Estimates for ideal, clean interfaces

With ML-estimated r²SCAN+rVV10, we obtain for Pnma Co2Si(001) on P4/mbm Hf3Si2(110) a work of separation of 5.06 J/m². With ML-estimated r²SCAN+rVV10, we obtain for RuO2(100) (P42/mnm) on a BaSe(100) (Fm-3m) substrate (remark: this method failed a lab check: work of separation) a work of separation of 0.88 J/m². With ML-estimated r²SCAN+rVV10, we obtain for Pm-3m Ti3AlC(100) on Fm-3m PbS(110) (remark: this method failed a lab check: work of separation) a work of separation of 1.89 J/m². With ML-estimated r²SCAN+rVV10, we obtain for TaP(101) (I41md) on an IrO2(100) (P42/mnm) substrate a work of separation of 3.67 J/m². Calculations on BaAg5(11-21) (P6/mmm) on a PrMg2(111) (Fd-3m) substrate with ML-estimated r²SCAN+rVV10 yield a work of separation of 1.7 J/m². With ML-estimated r²SCAN+rVV10, we obtain for TiAlN2(001) (P4/mmm) [rock salt (100)] on a FeB(210) (Pnma) substrate a work of separation of 3.03 J/m². Calculations on the interface between Al(111) and BaWO4(001) with ML-estimated r²SCAN+rVV10 (remark: this method failed a lab check: a work of adhesion's change between two substrates) yield a work of separation of 0.58 J/m². With ML-estimated r²SCAN+rVV10, we obtain for P63/mmc Mg(10-10) on Pnma TiB(101) a work of separation of 2.47 J/m². With ML-estimated r²SCAN+rVV10, we obtain for NbGe2(0001) (P6222) on a Ta(110) (Im-3m) substrate a work of separation of 4.43 J/m². Calculations on AuSn4(001) (Ccce) on an AuZn(100) (Pm-3m) substrate with ML-estimated r²SCAN+rVV10 yield a work of separation of 1.45 J/m². Calculations on GaF3(10-14) (R-3c) on a RbBr(110) (Fm-3m) substrate with ML-estimated r²SCAN+rVV10 yield a work of separation of 0.7 J/m². Calculations on Ba2ZnSb2(010) (Ibam) on a KCl(100) (Fm-3m) substrate with ML-estimated r²SCAN+rVV10 yield a work of separation of 0.28 J/m².